Crystal	Space group	System	Theory	Remark	Result
SrMn₂WN₄	No. 121	-	ML-HSE06	-	estimated band gap 2.3 eV
rhombohedral RbLuO₂(0001) covered by tetragonal Ir₃Si(101)	-	-	ML-r2SCAN+rVV10	this method failed a lab check	work of separation 0.6 J/m²
La₅Ni₂Ga₃	No. 63	-	ML-r²SCAN	-	formation energy -0.5 eV/atom
V(110) on YTaO4(010) (M′-fergusonite structure)	-	-	ML-r2SCAN+rVV10 with HSE06 band edges	-	electron barrier 1.2 eV
Ag2MgIn2S5	P63cm	-	ML-GW (G0W0@r2SCAN)	-	estimated band gap 1.2 eV
V2O5	C2/m	Si on V's site	ML-HSE06	further charges may be stable	transition level above valence band (0/-1) 1.9 eV
Si/Si₁₋ₓGeₓ (x = 0.40625) interface, (110) orientation, at the in-plane lattice constant of Si	-	-	ML-HSE06 + SOC	this method failed a lab check	electron barrier from the first layer into the second 0.1 eV
Au₆YO₈	No. 97	(110) facet	ML-r²SCAN	-	work function 5.8 eV
ZnSe	No. 216	selenium-site fluorine (F_Se), in the growth environment that most promotes this defect	ML-r2SCAN with HSE06 band edges	further charges may be stable	formation energy with Fermi level in mid gap 1.1 eV
Sn₃Te₂O₁₀	No. 12	-	ML-r2SCAN+rVV10	-	estimated band gap 2.2 eV
MgFeAl₂Cr₂O₈	No. 44	-	ML-HSE06	-	estimated band gap 2.9 eV
YAlO₃(010)–Pb(111) interface	-	-	ML-r2SCAN+rVV10 with HSE06 band edges	-	electron barrier 3.7 eV
Ge₂BAsO₈	No. 81	-	ML-r²SCAN	-	electronic permittivity 2.8
Fd-3m Bi2Ru2O7(111) on F-43m ZrCoBi(110)	-	-	ML-r2SCAN+rVV10	this method failed a lab check	work of separation 2.6 J/m²
Sb2(SO4)3	Pm	F on O's site	ML-HSE06	further charges may be stable	transition level above valence band (+1/0) 2.9 eV
amorphous SiO2/HfO2 with an oxide layer of 50% Rb and 50% Li	-	-	ML-r²SCAN	a learned potential made the glass; this method failed a lab check; the HfO2 is largely crystalline	threshold shift -1.65 V
Os3Zr on amorphous HfO2	-	-	ML-r²SCAN	a learned potential made the glass	unrelaxed work of separation 3.2 J/m²
Hf₂GeO₆	No. 88	neutral missing oxygen atom (v_O), O-rich regime	ML-r²SCAN	-	formation energy 4.4 eV
AuGa	C2/m	(40-1) surface	ML-RPBE	-	work function 4.3 eV
single-layer MoTe₂ contacted by VS₂	-	-	ML-r2SCAN+rVV10 with HSE06 band edges	this method failed a lab check	electron barrier 1.3 eV
amorphous Al47Sc34Si19 oxide	-	-	ML-HSE06	a learned potential made the glass	estimated gap with tail states 5.5 eV
Li₃AgO₂	No. 72	oxygen-site nitrogen (N_O)	ML-HSE06	further charges may be stable	transition level above valence band (0/-1) 1.2 eV
cubic NaBr(100)/trigonal MgI₂(0001)	-	-	ML-r2SCAN+rVV10 with HSE06 band edges	-	valence offset (film less substrate) -0.1 eV
SiO₀.₅₆₃N₀.₉₅₈ glass	-	-	ML-r2SCAN+rVV10	a learned potential made the glass	formation energy -1.7 eV/atom